Estimates, from a fitted model

# ML-estimated ΔH_f [eV per atom]; ML-estimated shear modulus μ [GPa]; ML-estimated compression modulus [GPa]; ML-estimated room-temperature thermal conductivity [W/(m K)]; ML-estimated Debye temperature [K]
Sr-Ga compound SrGa₃, -0.42 33.3 51 16 291
I1 Sb1, -0.20 8.3 16.9 0.9 125
Bi₂Se₂.₃₆Te₀.₆₄, -0.26 19.8 41.7 1.0 176
Ba1 N1 Na1 O4, -1.68 17.8 40.3 1.5 295
Fe1 Ge1 H2 Na1 O5 [Imma], -1.65 38.5 79 3.4 480
WCl₃ (tungsten chloride), -0.96 11.6 20.3 3.2 164
LaF [R-3m], -2.89 35.6 73 23 277
Tl₂Se₃ (thallium selenide) [C2/c], -0.23 9.1 22.8 0.56 125
Ca1 Ir1 O19 Pd6 Ti2, -1.28 70 184 5.5 455
C1 Ge4, 0.16 72 103 21 439
CuAsO₅.₅Li₄, -1.92 39.0 69 3.7 516
N2 O1 Ti2, -2.05 90 197 7.7 628
Yb₀.₀₂Y₀.₉₈H₁.₉₂ (ytterbium yttrium hydride), -0.78 54 81 38 476
Hf₀.₄₆Zr₀.₅₄SiO₄, -3.54 107 234 10 652
La-Pd compound LaPd₁₃, -0.21 45.3 166 34 264
TlBaN (thallium barium nitride), -0.43 17.9 35.8 1.6 154
HoEr₄Al₃O₁₂ (holmium erbium aluminum oxide) [R32], -3.79 93 182 3.1 506
Cs1 Ge1 H5, -0.10 5.4 8.9 1.3 171
Ba-Ag compound BaAg₁₃, -0.07 25.5 83 80 205
Hf₅Ge₄ (hafnium germanide), -0.79 81 143 7.9 314
Ca1 Ge1 Mn1 O4, -2.49 46.7 107 3.1 468
F3 Mn3 N1, -2.04 44.8 96 3.3 428
Mg₃Ge (magnesium germanide), -0.22 29.1 48.9 27 386